Estimated by a model fitted to DFT

1. Cu2O (Pn-3m), mobile interstitial N in the +1 charge state, cuprite: surrogate HSE06 activation energy for migration 1.19 eV
2. SiC (F-43m), Zn_Si + V_Si complex [-2], 3C: estimated r2SCAN migration barrier 3.97 eV